formula	symmetry	case	functional	ΔEf [eV]
Ba2Zn4InSi3	P-4m2	neutral missing Ba atom (VBa), Ba-rich growth conditions	ML-r2SCAN	3.4
LaY3Mn10Ge10	R3m	neutral missing Ge atom (VGe), Ge-rich growth conditions	ML-r2SCAN	1.6
HfTi4C4	I4/m	neutral missing C atom (VC), C-rich growth conditions	ML-r2SCAN	2.1
LaBiO	P4/nmm	neutral missing La atom (VLa), La-rich growth conditions	ML-r2SCAN	6.6
NaCd2InBr2Cl6	P3m1	neutral missing Cl atom (VCl), Cl-rich growth conditions	ML-r²SCAN+rVV10	3.0
K2AsP2	Fmmm	neutral missing P atom (VP), P-rich growth conditions	ML-r2SCAN	1.3
K2Co2(SO4)3	P212121	neutral O vacancy, O-rich	ML-r²SCAN+U	2.9
RhNi8Mg3N3	P4/mmm	neutral missing N atom (VN), N-rich growth conditions	ML-r2SCAN	0.6
Ag2FeBO4	I-4	neutral missing O atom (VO), O-rich growth conditions	ML-r2SCAN	3.1
Nb11W5	Pm-3m	neutral missing W atom (VW), W-rich growth conditions	ML-r2SCAN	3.0
Ni3P	I-4	neutral missing P atom (VP), P-rich growth conditions	ML-r2SCAN	3.1
Ca3VMgO6	C2/c	neutral missing O atom (Va_O), O-rich growth conditions	ML-r²SCAN+U	5.3
Ga2SnSe4	Cccm	neutral missing Se atom (VSe), Se-rich growth conditions	ML-r²SCAN+rVV10	2.4
Ti7VN8	Fm-3m	neutral missing vanadium atom (Va_V), V-rich growth conditions	ML-r2SCAN	1.7
ordered Mg0.2Hg0.4Zn0.4Se	I-4m2	neutral missing Hg atom (VHg), Hg-rich growth conditions	ML-r²SCAN+rVV10	1.9
La15Hf2Ag6Bi7	Cm	neutral missing Ag atom (VAg), Ag-rich growth conditions	ML-r2SCAN	0.6